Surrogate-model predictions for possibly hypothetical materials.

Calculations on K5H3F2 [C2/m] with ML-r²SCAN+rVV10 shifted to the HSE06 gap yield an Abbe number V_d of 28.7. With ML-r²SCAN+U+rVV10 shifted to the HSE06 gap, we obtain for V2BrCl3 [Pm] an Abbe number V_d of 32.8. Calculations on InC2IO6 [C2/c] with ML-r²SCAN shifted to the HSE06 gap yield an Abbe number V_d of 26.9. With ML-r²SCAN+rVV10 shifted to the HSE06 gap, we obtain for monoclinic C5H9F4MgN2 [P21] an Abbe number V_d of 56.2. Calculations on Rb3Sr2PaSe6 [C2/m] with ML-r²SCAN shifted to the HSE06 gap yield an Abbe number V_d of 10.7. Calculations on hexagonal Ni2W3O8 (nickel tungsten oxide) [P63mc] with ML-r²SCAN+U shifted to the HSE06 gap yield an Abbe number V_d of 10.5. Calculations on Ir5H9Cl4FeAs2 [P21/m] with ML-r²SCAN+rVV10 shifted to the HSE06 gap yield an Abbe number V_d of 11.4. Calculations on orthorhombic GdRhTiO5 (gadolinium rhodium titanium oxide) [Pbam] with ML-r²SCAN+U shifted to the HSE06 gap yield an Abbe number V_d of 15.3. Calculations on NaPO3 [C2/c] with ML-r²SCAN shifted to the HSE06 gap yield an Abbe number V_d of 82. With ML-r²SCAN+rVV10 shifted to the HSE06 gap, we obtain for Te18H11IN2O [P-1] an Abbe number V_d of 5.11. Calculations on Li5TaS4Br2 [Amm2] with ML-r²SCAN+rVV10 shifted to the HSE06 gap yield an Abbe number V_d of 14.4. Calculations on La3O4Cl [Cmcm] with ML-r²SCAN shifted to the HSE06 gap yield an Abbe number V_d of 40.6. Calculations on Be8B2Cl5F17 [Pmm2] with ML-r²SCAN shifted to the HSE06 gap yield an Abbe number V_d of 71. Calculations on monoclinic MgZnO4 (magnesium zinc oxide) [C2] with ML-r²SCAN+U shifted to the HSE06 gap yield an Abbe number V_d of 44.1. With ML-r²SCAN shifted to the HSE06 gap + SOC, we obtain for lead feldspar (Al2PbSi2O8) [C2/c] an Abbe number V_d of 41.7. Calculations on LaY3Bi8Ta4O28 [P2/m] with ML-r²SCAN shifted to the HSE06 gap yield an Abbe number V_d of 21.1.